Approximate values from a learned model for materials that may not exist:

Calculations on NaBa$_{4}$Al$_{3}$N$_{6}$ (Im-3m) with ML-DFT-HSE06 yield a n of 2.29.
Calculations on CuSn$_{3}$Pd$_{6}$Pt$_{6}$ (Cmmm) with ML-DFT-r2SCAN yield a VLT (10 nm film) of 19.3 %.
With ML-DFT-r2SCAN, we obtain for AcSc(NbO$_{4}$)$_{2}$ (P-3m1) an effective mass of conduction electrons within the a–b plane of 1.08 mₑ.
Calculations on Sr$_{6}$Zn$_{9}$Ga$_{12}$Ag$_{4}$ (P3$_{1}$12) with ML-DFT-r2SCAN yield a hyperbolic spectral bandwidth Δ(ħω) of 0.000 eV.
Calculations on SrPd$_{2}$P$_{4}$ (Fddd) with ML-DFT-r2SCAN yield a ρλ along the most favorable axis of 20.2 ×10⁻¹⁶ Ω m².
Calculations on HgInAlSe$_{4}$ (I-4) with ML-r²SCAN+rVV10 shifted to the HSE06 gap yield a direct-transition absorption onset at α = 1 × 10⁴ cm⁻¹ of 1.99 eV.
With ML-r²SCAN shifted to the HSE06 gap, we obtain for Zr$_{2}$Co$_{2}$GaBi (I-42d) an ideal solar cell efficiency η (thickness L = 0.5 μm, direct absorption) of 25.8 %.
With ML-DFT-r2SCAN, we obtain for ScRh$_{4}$Ga$_{3}$ (P4/mmm) a reflectance (λ = 633 nm) of 46.7 %.
With ML-DFT-r2SCAN, we obtain for Ba$_{3}$ReO$_{5}$Cl$_{2}$ (Cmcm) a separation of the two highest valence bands in the VBM spin channel of 0.000 eV.
With ML-DFT-r2SCAN, we obtain for NbRh3Zn2 (Cmmm) a 700–1350 nm absorption cross section per volume of a sphere in water in the small-particle limit of 4.21 μm²/μm³.
With ML-r²SCAN shifted to the HSE06 gap, we obtain for Ca2P2O7 (Pnma) a direct-transition absorption onset at α = 10 × 10⁴ cm⁻¹ of 8.80 eV.
With ML-DFT-r2SCAN, we obtain for TaIrAl$_{5}$ (P4/mmm) a crystal density of 7.50 g cm⁻³.